Estimated by a model fitted to DFT

| Formula | Space group | System | Functional | Remark | Result |
|---|---|---|---|---|---|
| α-quartz SiO2 | - | single K interstitial as a nearest neighbour of the Na_i defect | surrogate HSE06 | shallow levels aren't counted | position of the +2/0 level above the VBM 5.13 eV |
| wurtzite GaN | P63mc | Sn on Ga's site next to interstitial C | ML-predicted HSE06 | shallow levels aren't counted | thermodynamic charge transition level (+2/+1) from the valence band 1.29 eV |
| rhombohedral LaAlO3 | - | Y at a La site beside Br replacing an O atom | ML-HSE06 | shallow levels aren't counted | thermodynamic +3/+1 level above the valence band 0.4 eV |
| zinc-blende GaSb | - | Ba on the Ga sublattice with Si on the Sb sublattice as its nearest neighbour | estimated HSE06 | shallow levels aren't counted | -1/-2 ionization level above the VBM 0.27 eV |
| 4H-SiC | - | O replacing a Si atom next to a Cl atom at an interstitial site | surrogate HSE06 | shallow levels aren't counted | energy of the -1/-2 transition above the valence band top 3.14 eV |
| monoclinic HfO2 | - | Sn on Hf's site next to interstitial H | ML-estimated HSE06 | shallow levels aren't counted | -1/-3 level relative to the VBM 4.81 eV |
| bixbyite In2O3 | - | O monovacancy and the K_i defect on neighbouring sites | ML-predicted HSE06 | shallow levels aren't counted | ε(+3/+2) referenced to the valence band edge 2.24 eV |
| bixbyite Y2O3 | - | Be on Y's site next to Ge on Y's site | ML-HSE06 | shallow levels aren't counted | -3/-4 level, VBM-referenced 5.57 eV |
| hexagonal La2O3 | - | C on O's site next to P on La's site | surrogate HSE06 | shallow levels aren't counted | transition level above valence band (+8/+6) 1.97 eV |
| cuprite Cu2O | - | O vacancy as a nearest neighbour of one B atom in place of a host Cu atom | ML-estimated HSE06 | shallow levels aren't counted | transition level above valence band (+2/+1) 0.59 eV |
| wurtzite ZnO | - | K_Zn-Na_Zn pair | ML-HSE06 | shallow levels aren't counted | transition level for +1/0 relative to the VBM 0.14 eV |
| zinc-blende GaAs | - | extra Cu atom between lattice sites and S substituting for As side by side | ML-estimated HSE06 | shallow levels aren't counted | +2/0 ionization level above the VBM 0.87 eV |
| In0.5Ga0.5As, with In and Ga in alternate (001) planes (the real alloy is mostly random) | - | Te_As-H_i pair | ML-estimated HSE06 | shallow levels aren't counted | +2/0 ionization level above the VBM 0.54 eV |
| zircon-type ZrSiO4 | - | extra Li atom between lattice sites adjacent to substitutional O on the Zr site | ML-estimated HSE06 | shallow levels aren't counted | (+3/+2) level measured from the valence band maximum 0.42 eV |
| alpha-BeO | - | nearest-neighbor pair of a nitrogen interstitial and niobium replacing a beryllium atom | surrogate HSE06 | shallow levels aren't counted | ε(+4/+2) above the valence band maximum 0.4 eV |
| MgO | Fm-3m | Te_O substitutional defect directly beside an empty Mg lattice site | ML-predicted HSE06 | shallow levels aren't counted | position of the 0/-1 level above the VBM 2.62 eV |